These calculated values have been blurred a little, so none is exact.

Evaluating the migration barrier (in all three dimensions) for interstitial Sn (Sn<sub>i</sub>) diffusion in germanium (neutral charge state) (remark: The lowest form's or the saddle's largest moves, in the smaller cell and then in HSE06, add up to over 0.8 Å, so HSE06's value is less sure) with approximate r2SCAN gives about 0.97 eV.
Using approximate HSE06, we find that the migration barrier (in all three dimensions) for interstitial Hf (Hf<sub>i</sub>) diffusion in diamond-cubic carbon (Fd-3m, No. 227, 1+ charge state, unpaired electrons: 1) (remark: In r2SCAN a form with the displaced host atom further from the guest, or the host further rearranged, lies up to 1.2 eV below the lowest compact form) is about 2.70 eV.
System: interstitial Ta (Ta<sub>i</sub>) diffusion in rutile germanium oxide (P4<sub>2</sub>/mnm, No. 136, 5+ charge state) (remark: r2SCAN's barrier changed by -0.85 eV from the smaller supercell to the larger, so it may not be converged in the cell's size; In r2SCAN a form with the displaced host atom further from the guest, or the host further rearranged, lies up to 0.8 eV below the lowest compact form); functional: approximate r2SCAN; migration barrier (in all three dimensions): about 1.8 eV.
System: interstitial Ru (Ru<sub>i</sub>) diffusion in bixbyite indium sesquioxide (Ia-3, No. 206, 2+ charge state) (remark: At the highest saddle the closed shell isn't the lowest electronic state; If the spin changes on the way, to 2 unpaired electrons, the barrier in r2SCAN could be as low as 2.16 eV); functional: approximate HSE06; migration barrier (in all three dimensions): about 2.76 eV.
Within the approximate r2SCAN approximation, the migration barrier (in all three dimensions) for interstitial Ru (Ru<sub>i</sub>) diffusion in cuprite dicopper oxide (Pn-3m, No. 224, 1+ charge state, unpaired electrons: 3) (remark: The search reached its limit of time before it had tried every likely hop, so a lower path is likelier than usual; The lowest form's or the saddle's largest moves, in the smaller cell and then in HSE06, add up to over 0.8 Å, so HSE06's value is less sure) takes the value about 0.9 eV.
Note that the approximate r2SCAN migration barrier (in all three dimensions) for Vac<sub>O</sub>-mediated F<sub>O</sub> diffusion in rutile stannic oxide (P4<sub>2</sub>/mnm, No. 136, 3+ charge state) (remark: The guest and the vacancy have formal charges of one sign, so they may repel, and be kept together only by the definition) is about 1.0 eV.
The approximate HSE06 data give the migration barrier (in all three dimensions) for Se migration by the vacancy mechanism in C (Fd-3m, diamond-cubic, on C's site, paired with a vacancy of C, charge 0) (remark: r2SCAN's barrier changed by +0.40 eV from the smaller supercell to the larger, so it may not be converged in the cell's size; The program warned of excitonic_instability at the lowest form or on the highest hop, so an electronic state may not be the lowest; At the highest saddle the closed shell isn't the lowest electronic state) as about 8.53 eV.
Note that the approximate r2SCAN migration barrier (along [1 0 0]) for Co migration by the interstitial mechanism in HfZrO4 (Pc, ordered ferroelectric, charge +3) (remark: At the highest saddle the closed shell isn't the lowest electronic state; If the spin changes on the way, to 2 unpaired electrons, the barrier in r2SCAN in the smaller cell could be as low as 3.18 eV; If the spin changes on the way, to 4 unpaired electrons, the barrier in r2SCAN could be as low as 2.86 eV; If the spin changes on the way, to 4 unpaired electrons, the barrier in HSE06 could be as low as 2.88 eV) is about 3.24 eV.
Checked the approximate r2SCAN migration barrier (within the (0 0 1) plane) for Ga migration by the interstitial mechanism in YOF (R-3m, rhombohedral, charge +3) (remark: In r2SCAN a form with the displaced host atom further from the guest, or the host further rearranged, lies up to 0.4 eV below the lowest compact form; In r2SCAN the search met a form with two or more host atoms on other elements' sites, 2.1 eV under the path's top) and got 1.5 eV.
Approximate r2SCAN migration barrier (in all three dimensions) for Pd migration by the vacancy mechanism in TiSi2 (Fddd, C54, on Ti's site, paired with a vacancy of Ti): 4.36 eV.
The approximate r2SCAN prediction for the migration barrier (in all three dimensions) of Vac<sub>O</sub>-mediated F<sub>O</sub> diffusion in rutile stannic oxide (P4<sub>2</sub>/mnm, No. 136, 1+ charge state) (remark: The lowest form has the vacancy as far from the guest as the definition allows, so they may repel, and be kept together only by the definition; In r2SCAN, at the highest saddle, a mostly filled level lies 0.13 eV above the host's conduction edge, so with that method's gap the defect may not hold this charge there) is about 2.92 eV.
Applied to interstitial N (N<sub>i</sub>) diffusion in magnesia (1- charge state), approximate r2SCAN gives the migration barrier (in all three dimensions) as about 1.43 eV.
Approximate HSE06 puts the migration barrier (along [0 1 0]) for vanadium migration by the interstitial mechanism in Al2O3 (C2/m, θ-phase, charge +2, unpaired electrons: 3) (remark: r2SCAN's barrier changed by +0.36 eV from the smaller supercell to the larger, so it may not be converged in the cell's size; By the program's test, r2SCAN's top is a crossing of two electronic states, and not a smooth saddle) at 0.80 eV.
With exchange and correlation described by approximate HSE06, the migration barrier (along [0 0 1]) for Mg migration by the interstitial mechanism in GeO2 (P3121, α-quartz, charge +2) is about 0.89 eV.
